Output of a DFT surrogate.

We ran ML-r2SCAN+rVV10 on a SiPS(001) slab in P-1, No. 2 and found that its ionization energy is 5.9 eV.
When the (001) surface of Ag2CdSnTe2Se2 in C2 is calculated with ML-r2SCAN+rVV10, the ionization energy is 5.4 eV.
When a Te5H4(100) slab in Cm, No. 8 is calculated with ML-r2SCAN+rVV10, the ionization energy is 5.0 eV.
We ran ML-DFT-r2SCAN on a KLi2MgH9C2O12(0001) slab in P3_121, No. 152 and found that its ionization energy is 5.6 eV.
When a BaSn3O4(0001) slab in P-62c, No. 190 is calculated with ML-DFT-r2SCAN, the ionization energy is 4.5 eV.
We ran ML-r2SCAN+rVV10 on a CeGeO3(0001) slab in R-3, No. 148 and found that its ionization energy is 5.3 eV.
When a Th3P4(111) slab in I-43d, No. 220 is calculated with ML-DFT-r2SCAN, the ionization energy is 4.4 eV.
We ran ML-r2SCAN+rVV10 on a BeCu3F8(001) slab in P-42m, No. 111 and found that its ionization energy is 7.8 eV.
We ran ML-r2SCAN+rVV10 on an AlCuBi6TeS10(30-1) slab in C2, No. 5 and found that its ionization energy is 5.0 eV.
When the (01-18) surface of BSe in R-3m is calculated with ML-r2SCAN+rVV10, the ionization energy is 5.4 eV.
We ran ML-r2SCAN+D4 on a MoTeSb(0001) slab in P-3m1, No. 164 and found that its ionization energy is 4.8 eV.
When an AlTiCl3(0001) slab in R-3, No. 148 is calculated with ML-DFT-r2SCAN, the ionization energy is 4.4 eV.